Estimated by a model fitted to DFT

Formula, Theory, Remark, Work of interfacial separation per unit area [J m⁻²]
anti-anatase-structured Mo2N (001)–Pd (111) interface, surrogate r2SCAN+rVV10, "this method has passed no lab check, and failed one on pairs that react", 3.77